Neural-network predictions (not calculations)

With ML-r2SCAN+rVV10, we obtain for Os(0001) (P63/mmc)/WS2(10-1) (P21/c) (remark: this method failed a lab check) a work of separation of 2.20 J/m2.